* Tl3SrHgAs3O14 [R-3m]: ML-r²SCAN electronic permittivity by r2SCAN 4.4
* NH4Mg2(GaO3)F2 [R3]: ML-r²SCAN and r²SCAN+rVV10 electronic permittivity 2.5
* Sr2Y2As2P2O15 [R-3m]: ML-r²SCAN electronic permittivity 3.1
* Aurivillius-phase Bi2W2O9 [Pbcn]: ML-r²SCAN electronic permittivity 5.6
* SrV3O8 [P2_1/m]: ML-HSE06 electronic permittivity 4.1
* Sr5Ta2O10 [Cmc2_1]: ML-r²SCANh electronic permittivity 3.5
* SrBiO2Br [Pnma]: ML-HSE06+D3 electronic permittivity 3.9
* AcOBr [Pnma]: ML-HSE06, on the structure from r²SCAN+rVV10 electronic permittivity in HSE06 3.9
* Ho2CdO4 [P-6]: ML-r²SCAN electronic permittivity by r2SCAN 4.3
* Pb3Cd2O7 [Cmc2_1]: ML-HSE06 electronic permittivity 6.0
* CaDy2Se4 [P2/m]: ML-HSE06 electronic permittivity 5.8
* Y8Hf3CrCo4O24 [P2_1/c]: ML-HSE06 electronic permittivity 4.4
* Ni4O(AsO4)2 [I-4]: ML-r²SCAN and HSE06 electronic permittivity 3.7
* ZnNiO(AsO4) [Pnma]: ML-r²SCAN+U and HSE06 electronic permittivity 4.3
* ZnNiO3 [R-3]: ML-r²SCAN+U and HSE06 electronic permittivity 7.8
* Bi4GeSe7 [P-3m1]: ML-r²SCAN electronic permittivity 18
* K3In(CN)4 [R3c]: ML-HSE06 electronic permittivity 2.6
* SrTi4(PO4)6 [P-1]: ML-HSE06 electronic permittivity 3.2
* SiO(SO4) [C2/c]: ML-HSE06 electronic permittivity 2.6
* AgSeSO5 [Cmm2]: ML-PBEsol+U electronic permittivity 4.1
* LaBiAl2O6 [Cm]: ML-HSE06 electronic permittivity 4.6
* GaV2O6 [Cm]: ML-HSE06 electronic permittivity 4.8
* La2CrSbO7 [Imma]: ML-r²SCAN+U and HSE06 electronic permittivity 4.3
* Mg2Zn3SeTe4 [P1]: ML-r²SCAN electronic permittivity 6.3